{"compound": "Lu2P4O13", "space_group": "C222_1, No. 20", "method": "ML-DFT (r2SCAN)", "clamped-ion dielectric permittivity ε(∞)": 2.63}
{"compound": "AgSbO3/Sr0.5Pb0.5Sn0.5Ge0.5O3 on KTa0.25Nb0.75O3(001)", "method": "an ML model of a dielectric-dependent hybrid + SOC", "remark": "this method failed a lab check", "conduction band offset ΔEc (positive if lower in AgSbO3) [eV]": 1.55}
{"compound": "HfP3W4O18", "space_group": "Pm, No. 6", "method": "ML-r²SCAN+U", "hole effective mass [m₀]": 5.6}
{"compound": "Ac2CoTiO6", "space_group": "P4/mmm, No. 123", "method": "ML-r²SCAN+U", "CBM effective mass [m₀]": 1.87}